Machine-learning estimates, not calculations

cubic TiN(100) with a tetragonal ZrH2(101) overlayer
functional: surrogate r2SCAN+rVV10
separation work: 2.04 J/m^2

cubic Sc2O3(110) with an orthorhombic antiperovskite Sr3SiO(100) overlayer
functional: surrogate r2SCAN+rVV10
separation work: 1.09 J/m^2

cubic LaMg(110) with a D0a TaNi3(010) overlayer
functional: surrogate r2SCAN+rVV10
separation work: 3.6 J/m^2

cubic ZrIr3(111) with a cubic Ir(111) overlayer
functional: surrogate r2SCAN+rVV10
separation work: 5.89 J/m^2